Crystal, Theory, Remark, Predicted Tauc gap [eV]
"a-Sn–Hf–Ge–O (22 at.% Sn, 6.7 at.% Hf, 4.7 at.% Ge and 66.7 at.% O)", ML-r2SCAN with HSE06's shift, a learned potential made the glass; this method failed a lab check, 2.92
a-SnSe (atomic ratio Sn:Se = 42:58), ML-r2SCAN with HSE06's shift, a learned potential made the glass; this method failed a lab check, 1.02
"a-Si–K–P–Ge–O (20 at.% Si, 11.9 at.% K, 4.6 at.% P, 1.9 at.% Ge and 61.5 at.% O)", ML-r2SCAN with HSE06's shift, a learned potential made the glass; this method failed a lab check, 6.03
a-SbPSeS (atomic ratio Sb:P:Se:S = 12:11:6:71), ML-r2SCAN with HSE06's shift, a learned potential made the glass; this method failed a lab check, 1.98
"a-Hf–Y–La–O (26.4 at.% Hf, 5.6 at.% Y, 2.8 at.% La and 65.3 at.% O)", ML-r2SCAN with HSE06's shift, a learned potential made the glass; this method failed a lab check, 5.51
amorphous Ti77Zr13Hf10 oxide, ML-r2SCAN with HSE06's shift, a learned potential made the glass; this method failed a lab check, 4.08
"a-Si–Zn–Ta–O (24.6 at.% Si, 7 at.% Zn, 3.5 at.% Ta and 64.9 at.% O)", ML-r2SCAN with HSE06's shift, a learned potential made the glass; this method failed a lab check, 5.37
amorphous Pb71Sr16Si13 oxide, ML-r2SCAN with HSE06's shift, a learned potential made the glass; this method failed a lab check, 2.80
amorphous Hf39Co37W24 oxynitride with 8% N, ML-r2SCAN with HSE06's shift, a learned potential made the glass; this method failed a lab check, 3.81
a-InGeSe (atomic ratio In:Ge:Se = 10:33:57), ML-r2SCAN with HSE06's shift, a learned potential made the glass; this method failed a lab check, 1.15
a-PTeSe (atomic ratio P:Te:Se = 13:11:76), ML-r2SCAN with HSE06's shift, a learned potential made the glass; this method failed a lab check, 1.21
"a-Sn–Ga–In–O (30.5 at.% Sn, 2 at.% Ga, 1.4 at.% In and 66.1 at.% O)", ML-r2SCAN with HSE06's shift, a learned potential made the glass; this method failed a lab check, 2.18